The numbers that follow are not calculations or measurements: all are machine-learned estimates of what the specified method would give. Some random noise has been added.

With the ML-DFT-HSE06 functional, the binding energy (positive if they attract) (between neutral defects) for a vacancy of O next to interstitial Fe in hexagonal La2O3 (P-3m1) works out to 2.2 eV.
Turning to Nb_i-Ni_Sc in C-type scandium oxide, the ML-DFT-HSE06 binding energy (positive if bound) for neutral defects amounts to 4.9 eV.
For the pair binding strength (energy by which the neutral pair lies below its separate neutral constituents) for one Zn atom adsorbed on the sheet in the first coordination shell of H occupying one S site in 1L WS₂, the ML-DFT-HSE06 value is 1.9 eV.
Modelling the Li_Si-Cl_i associate in zircon-type ZrSiO4 with ML-DFT-HSE06, one finds that the binding energy (positive if they attract) (between neutral defects) is 5.6 eV.
The ML-DFT-HSE06 prediction for the pairing energy for neutral pair from neutral constituents (positive if bound) of the Cr_i–Si_O center in theta-Al2O3 is 4.0 eV.
The ML-DFT-HSE06 prediction for the E_bind (positive = bound) for neutral pair from neutral constituents of a complex of a vanadium interstitial defect and palladium substituting for titanium in rutile O2Ti is about 4.0 eV.
